# ML estimates for real and hypothetical materials (not calculations)

We ran ML-r2SCAN+rVV10 with HSE06 band edges on beryllium (0001)/anatase-structured titanium dioxide (101) and found that its electron barrier is 0.2 eV.
When niobium (110)/vanadium pentoxide (001) is calculated with ML-r2SCAN+rVV10 with HSE06 band edges, the electron barrier is 0.3 eV.
When iridium (111)/lithium phosphate (010) is calculated with ML-r2SCAN+rVV10 with HSE06 band edges, the electron barrier is 4.7 eV.
We ran ML-r2SCAN+rVV10 with HSE06 band edges on CuZn (110)/polar orthorhombic hafnia-structured zirconia (210) and found that its electron barrier is 2.0 eV.
When niobium (110)/disilicon dinitride oxide (010) is calculated with ML-r2SCAN+rVV10 with HSE06 band edges, the electron barrier is 3.7 eV.
We ran ML-r2SCAN+rVV10 with HSE06 band edges on tin (100)/calcium titanate (001) and found that its electron barrier is 0.2 eV.
We ran ML-r2SCAN+rVV10 with HSE06 band edges on copper (001)/aluminum fluoride (01−12) and found that its electron barrier is 1.9 eV.
When potassium (110)/yttrium orthovanadate (110) is calculated with ML-r2SCAN+rVV10 with HSE06 band edges, the electron barrier is 0.1 eV.